Estimated by a model fitted to DFT

Task: estimate the surrogate r²SCAN+rVV10 result for Fm-3m ZrC (100)/P4/mmm TiAlN2 (110) [rock salt (100)].
Answer: ideal work of separation (W_sep) 1.5 J m-2